Machine-learning estimates, not calculations

compound  theory  remark  interfacial work of separation [J/m²]
trigonal Li<sub>2</sub>CeP<sub>2</sub>(10-11) covered by cubic Xe(110)  surrogate r2SCAN+rVV10  -  0.16
α-Ta(100) covered by hexagonal NiSb(0001)  surrogate r2SCAN+rVV10  -  4.98
tetragonal Pd<sub>4</sub>S(001) covered by α-Ta(100)  surrogate r2SCAN+rVV10  -  5.51
cubic TiPtGe(110) covered by cubic Fe(110)  surrogate r2SCAN+rVV10  this method failed a lab check: work of separation  4.17
orthorhombic PtGe<sub>2</sub>(010) covered by tetragonal Ta<sub>2</sub>Se(001)  surrogate r2SCAN+rVV10  -  0.59
tetragonal FePt(001) covered by cubic TaC(100)  surrogate r2SCAN+rVV10  -  3.48
cubic TiN(100) deposited on tetragonal Cu₂ZnGeS₄(110)  surrogate r2SCAN+rVV10  this method failed a lab check: work of separation  0.77
tetragonal Pd<sub>4</sub>S(110) covered by tetragonal TiAl(001)  surrogate r2SCAN+rVV10  -  5.37
tetragonal CoPt(001) covered by orthorhombic CoB(110)  surrogate r2SCAN+rVV10  -  4.27
hexagonal Sr(10-10) covered by Chevrel-phase Mo<sub>3</sub>Te<sub>4</sub>(10-11)  surrogate r2SCAN+rVV10  -  1.79
orthorhombic YF<sub>3</sub>(010) covered by chalcopyrite-type ZnSnSb<sub>2</sub>(110)  surrogate r2SCAN+rVV10  -  0.29
tetragonal CoSn<sub>2</sub>(100) covered by tetragonal Hf<sub>2</sub>Si(101)  surrogate r2SCAN+rVV10  -  2.43
CuZn(110) on Pd-ended PdCoO2(0001) (delafossite structure)  surrogate r2SCAN+rVV10  this method has passed no lab check, and failed one on pairs that react  4.26
NaCl-type InTe(110) covered by cubic TiW(110) [bcc (110)]  surrogate r2SCAN+rVV10  -  2.57
cubic Laves phase YRh<sub>2</sub>(111) covered by inverse perovskite Ti<sub>3</sub>InN(111)  surrogate r2SCAN+rVV10  -  3.32
hexagonal Na<sub>3</sub>As(0001) covered by cubic FeRh(111)  surrogate r2SCAN+rVV10  this method failed a lab check: work of separation  1.55